Surrogate-model predictions

formula; symmetry; case; theory; remark; result
beta-Ga2O3; C2/m; S on O's site next to interstitial C; ML-estimated hybrid DFT (HSE06); shallow levels aren't counted; transition level above valence band (+2/+1) 2.45 eV
Si; Fd-3m; Ba migration by the interstitial mechanism, diamond-cubic, charge +2; ML-estimated DFT (r2SCAN); -; migration barrier 1.4 eV
CaF2; Fm-3m, cubic; diffusion of the Br_F-V_F complex, fluorite-type, q=+1; surrogate hybrid DFT (HSE06); -; migration barrier 1.83 eV
BeO; P63mc; W migration by the vacancy mechanism, wurtzite, on Be's site, paired with a vacancy of Be, charge +2; surrogate DFT (r2SCAN); -; migration barrier 2.97 eV
zinc blende Si0.5Ge0.5; -; iron-sodium pair (Fe_i–Na_i), ordered mixed crystal; estimated hybrid DFT (HSE06); -; binding energy (positive if they attract) (Fermi level at the valence band's top) -0.14 eV
bixbyite In2O3; -; chlorine-chromium pair (Cl_O–Cr_i); surrogate hybrid DFT (HSE06); -; binding energy (positive if they attract) (Cl_O(+1) + Cr_i(+2) → Cl_O–Cr_i(+3)) -0.79 eV
B1 MgO; -; gallium-lithium pair (Ga_Mg–Li_i); surrogate hybrid DFT (HSE06); shallow levels aren't counted; transition level above valence band (+2/0) 5.11 eV
ZrSiO4; I41/amd; Ag on Si's site next to W on Si's site; ML-estimated hybrid DFT (HSE06); shallow levels aren't counted; transition level below conduction band (+2/+1) 5.63 eV
rutile GeO2; P42/mnm; Sc on Ge's site next to Zn on Ge's site; ML-hybrid DFT (HSE06); -; binding energy (positive if they attract) (Sc_Ge(0) + Zn_Ge(0) → Sc_Ge–Zn_Ge(0)) 0.92 eV
ordered Hf0.5Zr0.5O2; Pc, monoclinic; beryllium-strontium pair (Be_Hf–Sr_Hf), ordered mixed crystal; surrogate hybrid DFT (HSE06); shallow levels aren't counted; transition level above valence band (-1/-2) 1.42 eV
zinc blende CdTe; F-43m, cubic; phosphorus-antimony pair (P_Cd–Sb_Cd); ML-hybrid DFT (HSE06); -; binding energy (positive if they attract) (P_Cd(+1) + Sb_Cd(+1) → P_Cd–Sb_Cd(+2)) -0.04 eV
corundum (Al2O3); -; hafnium-yttrium pair (Hf_Al–Y_Al); surrogate hybrid DFT (HSE06); -; binding energy (positive if they attract) (Hf_Al(+1) + Y_Al(+1) → Hf_Al–Y_Al(+2)) -0.1 eV
rhombohedral AlLaO3; -; vacancy-manganese pair (V_La–Mn_i); estimated hybrid DFT (HSE06); shallow levels aren't counted; transition level above valence band (-2/-3) 4.68 eV
monoclinic O2Zr; P21/c, monoclinic; arsenic-fluorine pair (As_O–F_O); ML-hybrid DFT (HSE06); -; binding energy (positive if they attract) (As_O(-1) + F_O(0) → As_O–F_O(-1)) 0.39 eV
wurtzite GaN; P63mc; interstitial Cu next to interstitial F; estimated hybrid DFT (HSE06); -; binding energy (positive if they attract) (Cu_i(+1) + F_i(+1) → Cu_i–F_i(+2)) 0.51 eV
monoclinic HfO2; P21/c, monoclinic; nitrogen-nitrogen pair (N_O–N_O); ML-hybrid DFT (HSE06); -; binding energy (positive if they attract) (between neutral defects) 1.63 eV
2H-MoS2; P63/mmc, hexagonal; beryllium-nitrogen pair (Be_Mo–N_i); ML-predicted hybrid DFT (HSE06); shallow levels aren't counted; transition level above valence band (-1/-2) 0.91 eV
O3Sc2; Ia-3, cubic; F_i migration, bixbyite, q=+1; ML-estimated DFT (r2SCAN); -; migration barrier 2.16 eV
C; Fd-3m, cubic; phosphorus-iron pair (P_C–Fe_i); surrogate hybrid DFT (HSE06); -; binding energy (positive if they attract) (Fermi level at mid-gap) -0.81 eV
2H-WSe2; P63/mmc; Na on W's site next to Na on W's site; ML-hybrid DFT (HSE06); -; binding energy (positive if they attract) (Na_W(-1) + Na_W(-1) → Na_W–Na_W(-2)) 2.04 eV
wurtzite AlN; -; barium-hydrogen pair (Ba_Al–H_i); ML-estimated hybrid DFT (HSE06); -; binding energy (positive if they attract) (Ba_Al(+1) + H_i(+1) → Ba_Al–H_i(+2)) 0.77 eV
4H-CSi; -; tin-beryllium pair (Sn_C–Be_i); ML-hybrid DFT (HSE06); -; binding energy (positive if they attract) (Sn_C(0) + Be_i(+2) → Sn_C–Be_i(+2)) 0.78 eV
zinc-blende GaAs; F-43m; As on Ga's site next to Sb on Ga's site; ML-estimated hybrid DFT (HSE06); -; binding energy (positive if they attract) (As_Ga(0) + Sb_Ga(+2) + 2 e⁻ → As_Ga–Sb_Ga(0)) 0.32 eV
fluorite CeO2; -; indium-yttrium pair (In_Ce–Y_Ce); surrogate hybrid DFT (HSE06); -; binding energy (positive if they attract) (between neutral defects) 0.89 eV